Surrogate-model predictions

ML-HSE06 hybrid DFT gives Sn on Si's site next to Te on C's site in 4H-SiC (P63mc) (remark: shallow levels aren't counted) a charge-state transition level (2+/0) referenced to the VBM of 2.3 eV.

ML-predicted HSE06 hybrid DFT predicts that a vacancy–copper defect pair (V_O–Cu_i) in monoclinic HfO2 (P21/c, No. 14) (remark: shallow levels aren't counted) has a charge-state transition level (2−/3−) referenced to the VBM of 5.59 eV.

ML-HSE06 hybrid DFT predicts that a silver–manganese defect pair (Ag_Ga–Mn_Ga) in hexagonal GaN (remark: shallow levels aren't counted) has an acceptor ionization energy (0/−) of 1.25 eV.

surrogate HSE06 hybrid DFT predicts that an iodine–carbon defect pair (I_Si–C_i) in diamond cubic Si (Fd-3m, No. 227) (remark: shallow levels aren't counted) has a charge-state transition level (+/0) referenced to the VBM of 1.02 eV.

ML-predicted HSE06 hybrid DFT predicts that a fluorine–manganese defect pair (F_i–Mn_i) in monoclinic ZrO2 (P21/c, No. 14) (remark: shallow levels aren't counted) has a charge-state transition level (−/2−) referenced to the VBM of 4.73 eV.

ML-predicted HSE06 hybrid DFT gives a sodium–nickel defect pair (Na_i–Ni_i) in wurtzite AlN (P63mc, No. 186) (remark: shallow levels aren't counted) an acceptor ionization energy (0/−) of 5.51 eV.

estimated HSE06 hybrid DFT gives C on O's site next to I on O's site in alpha-quartz SiO2 (P3221) (remark: shallow levels aren't counted) a charge-state transition level (3+/2+) referenced to the VBM of 1.07 eV.

surrogate HSE06 hybrid DFT gives a carbon–nitrogen defect pair (C_Al–N_i) in α-Al2O3 (R-3c, No. 167) (remark: shallow levels aren't counted) a charge-state transition level (4+/3+) referenced to the VBM of 0.39 eV.

estimated HSE06 hybrid DFT gives an arsenic–bismuth defect pair (As_C–Bi_C) in diamond (C) (remark: shallow levels aren't counted) an acceptor ionization energy (0/−) of 4.78 eV.